Machine-learning estimates, not calculations

[ML-predicted r2SCAN+rVV10] P-3m1 TiS2(0001) on R-3m B6P(0001): work of separation = 2.2 J m-2
[ML-predicted r2SCAN+rVV10] molybdenum diboride (10-11)/lithium iodide (100) (remark: this method failed a lab check: work of separation): work of separation = 0.8 J m-2
[ML-predicted r2SCAN+rVV10] aluminum(111) in contact with Ti-terminated 312 MAX-type titanium silicon carbide (0001) (remark: this method has passed no lab check, and failed one on pairs that react): work of separation = 3.7 J m-2
[ML-predicted r2SCAN+rVV10] trigonal lanthanum oxide (0001)/trigonal praseodymium(III) oxide (0001): work of separation = 2.2 J m-2
[ML-predicted r2SCAN+rVV10] aluminum(111)/magnesium indium sulfide (100) (remark: this method failed a lab check: work of separation): work of separation = 1 J m-2
[ML-predicted r2SCAN+rVV10] Zr3O(0001)/magnesium titanate (01-12) (remark: this method failed a lab check: work of separation): work of separation = 2.6 J m-2
[ML-predicted r2SCAN+rVV10] nickel(II) sulfide (11-20)/Sc5Ge3(10-10): work of separation = 3.1 J m-2
[ML-predicted r2SCAN+rVV10] lanthanum(111) in contact with cubic perovskite-type strontium molybdate(IV) (110) (remark: this method has passed no lab check, and failed one on pairs that react): work of separation = 2.6 J m-2
[ML-predicted r2SCAN+rVV10] nickel arsenide (10-10)/magnesium(10-11): work of separation = 2 J m-2
[ML-predicted r2SCAN+rVV10] Ta5B6(010)/Ni2In3(0001): work of separation = 2.3 J m-2
[ML-predicted r2SCAN+rVV10] titanium aluminide (110)/InGaO3(0001) (remark: this method failed a lab check: work of separation): work of separation = 2.5 J m-2
[ML-predicted r2SCAN+rVV10] tin dioxide (110)/hexagonal cadmium selenide (10-10): work of separation = 1 J m-2
[ML-predicted r2SCAN+rVV10] Pm-3m VIr3(100) on P-3m1 Ni2In3(0001): work of separation = 3.4 J m-2
[ML-predicted r2SCAN+rVV10] YGa2(0001)/NbGa3(112): work of separation = 2.6 J m-2
[ML-predicted r2SCAN+rVV10] CuZn(110) in contact with bismite-type bismuth oxide (−101) (remark: this method failed a lab check: a work of adhesion's change between two substrates): work of separation = 0.8 J m-2
[ML-predicted r2SCAN+rVV10] NbGa3(001)/nickel diantimonide (010): work of separation = 1.8 J m-2
[ML-predicted r2SCAN+rVV10] nickel fluoride (100)/RbSmO2(0001): work of separation = 0.3 J m-2
[ML-predicted r2SCAN+rVV10] cubic lanthanum(111)/barium fluoride (111) (remark: this method failed a lab check: work of separation): work of separation = 0.7 J m-2
[ML-predicted r2SCAN+rVV10] AuSn(10-10)/Nb2Se(001): work of separation = 1 J m-2
[ML-predicted r2SCAN+rVV10] niobium monoxide (100)/TiTc(110): work of separation = 4.2 J m-2
[ML-predicted r2SCAN+rVV10] Cu3Au(111) in contact with Y-terminated aluminium diboride-type yttrium diboride (11−21) (remark: this method has passed no lab check, and failed one on pairs that react): work of separation = 2.3 J m-2
[ML-predicted r2SCAN+rVV10] germanium monosulfide (100)/SrMg2Sb2(10-11): work of separation = 0.5 J m-2
[ML-predicted r2SCAN+rVV10] iron(110)/hexagonal zinc sulfide (10-10) (remark: this method failed a lab check: work of separation): work of separation = 1.7 J m-2
[ML-predicted r2SCAN+rVV10] HgIn(10-14)/trinickel phosphide (100): work of separation = 2.2 J m-2
[ML-predicted r2SCAN+rVV10] hafnium carbide (100)/LaRh(010): work of separation = 1.7 J m-2
[ML-predicted r2SCAN+rVV10] P63/mmc Lu(0001) on P4/mmm TiAlN2(001) [rock salt (100)]: work of separation = 2.6 J m-2
[ML-predicted r2SCAN+rVV10] yttrium dodecaboride (100)/niobium gallium carbide (0001): work of separation = 5 J m-2
[ML-predicted r2SCAN+rVV10] lead sulfide (110)/copper gallium telluride (110): work of separation = 0.8 J m-2
[ML-predicted r2SCAN+rVV10] nickel(001) in contact with Sn-terminated 211 MAX-type zirconium tin carbide (0001) (remark: this method has passed no lab check, and failed one on pairs that react): work of separation = 3.7 J m-2
[ML-predicted r2SCAN+rVV10] cubic tantalum nitride (100)/ErMg(100): work of separation = 2.5 J m-2
[ML-predicted r2SCAN+rVV10] ruthenium ditelluride (100)/tin dioxide (110): work of separation = 1 J m-2
[ML-predicted r2SCAN+rVV10] V8N(110)/gallium antimonide (110) (remark: this method failed a lab check: work of separation): work of separation = 2.8 J m-2